ML estimates for known or invented materials (not simulated directly):

| crystal | theory | remark | work of separation W_sep [J/m^2] |
|---|---|---|---|
| cubic Pd₃Sn(110)/cubic ZnS(100) interface | ML-r2SCAN+rVV10 | this method failed a lab check | 1.79 |
| tetragonal Mg₂NF(101)/cubic ZnTe(100) interface | ML-r2SCAN+rVV10 | this method failed a lab check | 0.89 |
| hexagonal Pt₂Si₃(101̄0)/cubic Ge(100) interface | ML-r2SCAN+rVV10 | this method failed a lab check | 1.85 |
| Fm-3m NaCl(100) on Fd-3m Sn(110) | ML-r2SCAN+rVV10 | this method failed a lab check | 0.19 |
| tetragonal NbP(101)/rhombohedral CaCO₃(0001) interface | ML-r2SCAN+rVV10 | this method failed a lab check | 0.93 |
| Pm-3m PrHg(110) on Fm-3m BiSb(100), fit 2 | ML-r2SCAN+rVV10 | this method failed a lab check | 1.39 |
| tetragonal Bi₂O₂Se(101)/monoclinic Bi₂Se₃O₁₀(110) interface, fit 2 | ML-r2SCAN+rVV10 | this method failed a lab check | 0.42 |
| hexagonal Sr₃GaN₃(0001)/tetragonal PbTiO₃(100) interface | ML-r2SCAN+rVV10 | this method failed a lab check | 2.01 |
| cubic BaO(100)/TbGa₂(0001) [P6/mmm] interface | ML-r2SCAN+rVV10 | this method failed a lab check | 1.50 |
| trigonal Co₂AlSi₂(0001)/cubic MgAl₂O₄(100) interface | ML-r2SCAN+rVV10 | this method failed a lab check | 1.98 |
| P63/mmc Ti(0001) on Pmmn Cu3Sn(001) | ML-r2SCAN+rVV10 | this method failed a lab check | 3.53 |
| orthorhombic Sb₂S₃(100)/tetragonal W₅Si₃(100) interface, fit 3 | ML-r2SCAN+rVV10 | this method failed a lab check | 1.65 |
| tetragonal VNi₃(001)/cubic YNiBi(100) interface | ML-r2SCAN+rVV10 | this method failed a lab check | 3.12 |
| trigonal HfSe₂(0001)/tetragonal Pd₄Se(100) interface | ML-r2SCAN+rVV10 | this method failed a lab check | 1.33 |
| cubic ZnSe(110)/orthorhombic La₂TiO₅(100) interface | ML-r2SCAN+rVV10 | this method failed a lab check | 1.26 |
| hexagonal Hf₅Al₃N(0001)/monoclinic HfO₂(101̄) interface | ML-r2SCAN+rVV10 | this method failed a lab check | 2.26 |